Surrogate-model predictions

According to ML-estimated r2SCAN, the interstitial Cr atom in the 0 charge state in Y3Al5O12 (garnet) has a diffusion barrier of 0.73 eV.